| Compound | Symmetry | Case | Theory | Heat capacity weighted anharmonic linewidth percent of frequency |
|---|---|---|---|---|
| NaYb₃P₂SeO₉ | No. 25 | at 300 K | ML-r²SCAN | 3.14 |
| SrSb₂O₄ | No. 12 | at 300 K | ML-r²SCAN+rVV10 | 2.98 |
| Ho2Lu4Hf4Ti2O21 | Fd-3m | at 300 K | ML-r²SCAN | 7.23 |
| ordered Sr₀.₇₅Ca₀.₂₅Sn₂P₂ | No. 166 | at 300 K | ML-r²SCAN+rVV10 | 1.39 |
| Al3In2GaP6 | Pnnm | at 300 K | ML-r²SCAN+rVV10 | 0.74 |
| RaSr₂F₆ | No. 139 | at 300 K | ML-r²SCAN | 3.13 |
| La₄Ga₉B₃O₂₄ | No. 146 | at 300 K | ML-r²SCAN | 3.77 |
| ZnGe(AsO4)2 | C2/c | at 300 K | ML-r²SCAN | 2.75 |
| HoMnGeO₅ | No. 2 | at 300 K | ML-r²SCAN+U | 2.32 |
| CuRuO3 | P-1 | at 300 K | ML-r²SCAN | 1.35 |
| BeAlFeBO₅ | No. 14 | at 300 K | ML-r²SCAN | 0.99 |
| Ba2CaIn2As4 | C2/m | at 300 K | ML-r²SCAN+rVV10 | 2.30 |
| Si₂H₆Se | No. 29 | at 300 K | ML-r²SCAN+rVV10 | 5.50 |
| AgPdF3 | P21/m | at 300 K | ML-r²SCAN | 6.53 |
| KLiGdTaO₅ | No. 129 | at 300 K | ML-r²SCAN | 4.35 |
| La₅O₂NTe₄ | No. 12 | at 300 K | ML-r²SCAN | 2.00 |